Estimated by a model fitted to DFT

formula; case; theory; remark; result
4H-SiC; Bi on C's site next to interstitial O; ML-HSE06; shallow levels aren't counted; charge transition level (+1/-1) below the conduction band minimum 1.36 eV
m-HfO2; single Be atom replacing Hf as a nearest neighbour of one Zr atom in place of a host Hf atom; estimated HSE06; shallow levels aren't counted; transition level above valence band (0/-2) 1.4 eV
Al2O3; Sb on Al moving with a neighbouring V_Al in charge state -1, θ-phase; ML-estimated HSE06; -; long-range migration barrier 3.17 eV